Q: What does ML-r²SCAN give for the (013) surface of Pd4GeSb (space group Pnma)?
A: The ΔE_H* (r2SCAN) is -0.46 eV.

Q: What does ML-r2SCAN+U give for Fe4MoO21Sr6Te2V (space group P-3m1, No. 164)?
A: The effective mass (holes) is 2.11 m0.